Machine-learning estimates

A (111)-oriented surface of Hf3HgC (space group Cmcm) was studied in ML-RPBE, where its adsorption energy of COOH by RPBE equals -2.40 eV.

Within an ML model of the study of adsorption in HSE06 (starting from r2SCAN's structures), the (0001) surface of Fe3CoSb4 (space group P-3m1) is found to have an adsorption energy of O by HSE06 of 0.51 eV.

A (11-20)-oriented surface of Mn3Co6Sn2Ge (space group P-3m1) was studied in ML-RPBE, where its adsorption energy of N by RPBE equals -0.80 eV.

The (112) surface of ErCo2SnC (space group Cmcm) was studied in ML-RPBE, where its adsorption energy of H by RPBE equals -0.71 eV.

Within ML-RPBE, a (010)-oriented surface of Sc3AsSe2 (space group Immm) is found to have an adsorption energy of N by RPBE of 0.59 eV.

Within ML-r²SCAN, a (0001)-oriented surface of AgYZr2Te6 (space group P-31m) is found to have an adsorption energy of H by r2SCAN of 1.08 eV.

Within ML-r²SCAN, a (0001)-oriented surface of SrCo12B6 (space group R-3m) is found to have an adsorption energy of OH by r2SCAN of -1.37 eV.

A (110)-oriented surface of Al4GeP3 (space group P-43m) was studied in ML-RPBE, where its adsorption energy of O by RPBE equals -0.91 eV.

Within an ML model of the study of adsorption in HSE06+D4 (starting from r2SCAN+rVV10's structures), a (100)-oriented surface of TiMgNi2 (space group Amm2) is found to have an adsorption energy of CO by HSE06+D4 of -2.23 eV.

Within ML-r²SCAN, the (001) surface of Zr2TiPd3 (space group Imma) is found to have an adsorption energy of H2O by r2SCAN of -0.88 eV.

A (10-10)-oriented surface of Mo5Al3N (space group P6_3/mcm) was studied in an ML model of the study of adsorption in HSE06+D4 (starting from r2SCAN's structures), where its adsorption energy of H by HSE06+D4 equals -0.88 eV.

Within ML-RPBE, a (112)-oriented surface of Cu6Bi5 (space group C2/c) is found to have an adsorption energy of COOH by RPBE of -0.06 eV.